Estimates, from a fitted model

The ML-estimated static dielectric constant ε_s of the barium strontium titanium oxide Ba0.74Sr0.26TiO3 is of order 570.